Estimates for ideal, clean interfaces

SrMg2As2 (10-11) [P-3m1] on top of K2PtS2 (011) [Immm] by estimated r²SCAN+rVV10 → work of separation 0.41 J/m²
Ta (110) [Im-3m] on top of Ti (10-10) [P6_3/mmc] by estimated r²SCAN+rVV10 → work of separation 4.47 J/m²
LiBr (100) [Fm-3m] on top of ZnTe (100) [F-43m] by estimated r²SCAN+rVV10 → work of separation 0.24 J/m²
YB6 (111) [Pm-3m] on top of K2SiF6 (111) [Fm-3m] by estimated r²SCAN+rVV10 (remark: this method failed a lab check: work of separation) → work of separation 0.41 J/m²
Y2C (0001) [R-3m] on top of Ta6S (10-1) [C2/c] by estimated r²SCAN+rVV10 → work of separation 2.36 J/m²
Zr2Se (110) [Pnnm] on top of ZrS3 (001) [P2_1/m] by estimated r²SCAN+rVV10 (remark: this method failed a lab check: work of separation) → work of separation 2.72 J/m²
LaPb3 (100) [Pm-3m] on top of LaSn3 (111) [Pm-3m] by estimated r²SCAN+rVV10 → work of separation 1.36 J/m²
P63/mmc AuSn(10-10) on Fm-3m Ca(100) by estimated r²SCAN+rVV10 → work of separation 2.22 J/m²
LaZn (110) [Pm-3m] on top of Ta5Ge3 (110) [I4/mcm] by estimated r²SCAN+rVV10 → work of separation 3.09 J/m²
TiSb2 (110) [I4/mcm] on top of KAgO (101) [I4/mmm] by estimated r²SCAN+rVV10 (remark: this method failed a lab check: work of separation) → work of separation 0.93 J/m²
F-43m ZnS(110) on P-31m BaSb2O6(10-11) by estimated r²SCAN+rVV10 → work of separation 0.76 J/m²
CaTi2O4 (010) [Cmcm] on top of P (010) [Cmce] by estimated r²SCAN+rVV10 (remark: this method failed a lab check: work of separation) → work of separation 0.75 J/m²